Machine-learning estimates, not calculations

Task: estimate the ML-predicted r²SCAN+rVV10 result for Ag(110) on an InGaN$_2$(100) [wurtzite (11-20)] substrate (remark: this method failed a lab check: work of separation).
Answer: work of separation 1.44 J/m²

Q: What does ML-predicted r²SCAN+rVV10 give for Zr$_5$Si$_3$(10-10) on a Cr$_3$C$_2$(001) substrate?
A: The work of separation is 4.19 J/m².

Q: What does ML-predicted r²SCAN+rVV10 give for Si(100) on a PtGeSe(100) substrate?
A: The work of separation is 2.05 J/m².

Task: estimate the ML-predicted r²SCAN+rVV10 result for Ca$_2$SnO$_4$(101) on a SrZn$_2$P$_2$(10-11) substrate.
Answer: work of separation 1.03 J/m²

Q: What does ML-predicted r²SCAN+rVV10 give for β-MoTe$_2$(001) on a V$_2$O$_5$(001) substrate (remark: this method failed a lab check: work of separation)?
A: The work of separation is 0.33 J/m².

Task: estimate the ML-predicted r²SCAN+rVV10 result for BaMoO$_3$(100) on a SrZnO$_2$(001) substrate (remark: this method failed a lab check: work of separation).
Answer: work of separation 1.79 J/m²

Task: estimate the ML-predicted r²SCAN+rVV10 result for Pa-3 SrN2O6(100) on I41/amd TiO2(112).
Answer: work of separation 0.4 J/m²

Q: What does ML-predicted r²SCAN+rVV10 give for BaNbO$_3$(111) on a Li$_2$Se(111) substrate (remark: this method failed a lab check: work of separation)?
A: The work of separation is 1.03 J/m².

Q: What does ML-predicted r²SCAN+rVV10 give for hexagonal Co(0001) on a SrGeTeO$_6$(11-22) substrate (remark: this method failed a lab check: work of separation)?
A: The work of separation is 1.83 J/m².

Q: What does ML-predicted r²SCAN+rVV10 give for Cm ScAl3N4(010) [wurtzite (11-20)] on Fd-3m CoAl2O4(111)?
A: The work of separation is 2.63 J/m².

Q: What does ML-predicted r²SCAN+rVV10 give for NaYS$_2$(0001) on a Tb$_2$O$_2$Te(101) substrate?
A: The work of separation is 1.16 J/m².

Task: estimate the ML-predicted r²SCAN+rVV10 result for Ag$_3$PSe$_4$(010) on a KYS$_2$(0001) substrate.
Answer: work of separation 0.38 J/m²

Q: What does ML-predicted r²SCAN+rVV10 give for Tc(10-11) on a SrSn(111) substrate?
A: The work of separation is 2.61 J/m².

Task: estimate the ML-predicted r²SCAN+rVV10 result for Pm-3n Nb3Sn(111) on Pm-3m VRh3(100).
Answer: work of separation 4.49 J/m²

Task: estimate the ML-predicted r²SCAN+rVV10 result for Fe$_3$Si(111) on a RbSmS$_2$(0001) substrate (remark: this method failed a lab check: work of separation).
Answer: work of separation 0.34 J/m²

Task: estimate the ML-predicted r²SCAN+rVV10 result for Ca(111) on a BiOCl(001) substrate (remark: this method failed a lab check: work of separation).
Answer: work of separation 0.78 J/m²